Surrogate-model predictions

| crystal | space group | system | theory | remark | result |
|---|---|---|---|---|---|
| Si2N2O | Cmc21 | B on Si's site next to Hf on Si's site | estimated HSE06 hybrid DFT | - | binding energy of the complex (isolated defects minus complex) for B_{Si}⁻¹ + Hf_{Si}⁻² ⇌ (B_{Si}-Hf_{Si})⁻³ -0.61 eV |
| hexagonal GaN | - | complex formed by an Ag-for-Ga substitution and a Be-for-Ga substitution | ML-HSE06 hybrid DFT | - | binding energy of the complex (isolated defects minus complex) for neutral pair from neutral constituents 0.71 eV |
| alpha-Al2O3 | R-3c | P on O's site next to Zr on Al's site | ML-predicted HSE06 hybrid DFT | - | binding energy of the complex (isolated defects minus complex) for P_{O}⁺¹ + Zr_{Al}⁺¹ ⇌ (P_{O}-Zr_{Al})⁺² 0.04 eV |
| 4H-SiC | P6₃mc | complex formed by an As-for-C substitution and a C self-interstitial | ML-predicted HSE06 hybrid DFT | - | binding energy of the complex (isolated defects minus complex) for neutral pair from neutral constituents 1.18 eV |
| zinc-blende InP | F-43m | As on In's site next to Si on In's site | ML-estimated HSE06 hybrid DFT | shallow levels aren't counted | E(+1/+2) - E_VBM 0.54 eV |
| wurtzite ZnO | P63mc | Cl on O's site next to P on O's site | ML-predicted HSE06 hybrid DFT | - | binding energy of the complex (isolated defects minus complex) for Cl_{O}⁺¹ + P_{O}⁺¹ ⇌ (Cl_{O}-P_{O})⁺² -0.28 eV |
| bixbyite In2O3 | Ia-3 | F on O's site next to S on O's site | ML-HSE06 hybrid DFT | shallow levels aren't counted | E(+1/+3) - E_VBM 1.23 eV |
| polar orthorhombic HfO₂ | Pca2₁ | complex formed by an Al-for-Hf substitution and a Ca-for-Hf substitution | surrogate HSE06 hybrid DFT | shallow levels aren't counted | E(-3/-1) - E_VBM 1.79 eV |
| zinc-blende BN | - | complex formed by a Cd-for-B substitution and a Ti-for-B substitution | ML-estimated HSE06 hybrid DFT | - | binding energy of the complex (isolated defects minus complex) for neutral pair from neutral constituents 3.71 eV |
| wurtzite AlN | P6₃mc | complex formed by a Ga-for-Al substitution and a W-for-Al substitution | ML-predicted HSE06 hybrid DFT | - | binding energy of the complex (isolated defects minus complex) for Ga_{Al}⁰ + W_{Al}⁰ ⇌ (Ga_{Al}-W_{Al})⁰ -0.02 eV |
| monoclinic ZrHfO₄ | Pc | complex formed by a Cd-for-Zr substitution and an Y-for-Hf substitution, long-range-ordered alloy | ML-predicted HSE06 hybrid DFT | - | binding energy of the complex (isolated defects minus complex) for E_F at the CBM -0.25 eV |
| HfSiO4 | I41/amd | F on O's site next to Zn on Si's site | ML-HSE06 hybrid DFT | shallow levels aren't counted | E(-1/0) - E_VBM 1.26 eV |
| fluorite-type CaF₂ | - | interstitial Ta diffusion, charge state +1 | surrogate r2SCAN meta-GGA | - | migration barrier 1.74 eV |
| α-SnO | P4/nmm | As on Sn's site next to Li on Sn's site | ML-estimated HSE06 hybrid DFT | - | binding energy of the complex (isolated defects minus complex) for As_{Sn}⁺¹ + Li_{Sn}⁻¹ ⇌ (As_{Sn}-Li_{Sn})⁰ 0.4 eV |
| zinc-blende SiGe | - | complex formed by a N-for-Si substitution and a Sb-for-Si substitution, long-range-ordered alloy | ML-HSE06 hybrid DFT | shallow levels aren't counted | E(0/+1) - E_VBM 0.33 eV |
| 2H-WS₂ | P6₃/mmc | complex formed by a Sc-for-W substitution and K in an interstitial position | ML-HSE06 hybrid DFT | - | binding energy of the complex (isolated defects minus complex) for Sc_{W}⁻² + Kᵢ⁺¹ ⇌ (Sc_{W}-Kᵢ)⁻¹ 0.98 eV |